Q: What does ML-r²SCAN give for Cu2P2O7 [C2/m]?
A: The K$_{0}$ is 110 GPa.

Q: What does ML-r²SCAN give for monoclinic Sn$_{6}$GeAs$_{7}$ [#10]?
A: The K$_{0}$ is 68 GPa.